ML estimates for possibly hypothetical materials (not calculations).

formula; symmetry; functional; result
CaAgGa3; Cmcm; ML-r2SCAN meta-GGA; reflectivity at 650 nm 59.5 %
Yb2Al4ReTeO12; P42/n; ML-r2SCAN meta-GGA; predicted band gap in the presence of spin-orbit coupling 0.00 eV
W2S3Se; P3m1; ML-r2SCAN+rVV10 and r2SCAN; max. longitudinal piezo coefficient d 0.7 pC/N
KCeOSe; P4/nmm; ML-r2SCAN shifted to the HSE06 gap; Δn(λ → ∞) 0.091